{"formula": "La2Au6Si (lanthanum gold silicide)", "sg": "#166", "xc": "ML-r2SCAN", "longitudinal speed of sound [km s⁻¹]": 3.28}
{"formula": "Sr3Zr4V(AsO4)8", "sg": "#5", "xc": "ML-r2SCAN", "predicted direct gap Eg,dir with spin-orbit coupling included [eV]": 1.47}
{"formula": "ScZr8Co9Ni3Sn9", "sg": "#157", "xc": "ML-r2SCAN", "real dielectric function ε1(633 nm)": 13.7}
{"formula": "LaNiIn3 intermetallic", "sg": "#62", "xc": "ML-r2SCAN", "elastic modulus c13 [GPa]": 50}
{"formula": "YSeF", "sg": "#8", "xc": "ML-HSE06", "predicted lowest direct bandgap [eV]": 3.42}
{"formula": "ordered Mg0.25Zn0.75O", "sg": "#31", "xc": "ML-HSE06", "predicted fundamental gap including spin–orbit effects [eV]": 3.23}
{"formula": "GaSb", "sg": "F-43m", "case": "Ge on Ga's site", "xc": "ML-HSE06", "remark": "further charges may be stable", "donor level (+/0) below Ec [eV]": 0.00}
{"formula": "FeAgBe3 intermetallic", "sg": "#11", "xc": "ML-r2SCAN", "elastic modulus c66 [GPa]": 87.9}
{"formula": "CaNiGe2S6", "sg": "C2/c", "xc": "ML-r²SCAN+U", "bulk modulus [GPa]": 45}
{"formula": "NaRaInRuO6", "sg": "#216", "xc": "ML-r²SCAN+U", "saturation magnetization [T]": 0.183}
{"formula": "ordered Zr0.5Ti0.5Nb4S8", "sg": "#2", "xc": "ML-r2SCAN", "hyperbolic bandwidth [eV]": 0.000}
{"formula": "Ti6IrTe2 (titanium iridium telluride)", "sg": "#189", "xc": "ML-r2SCAN", "ε″ (interband, 1.5 eV)": 32.3}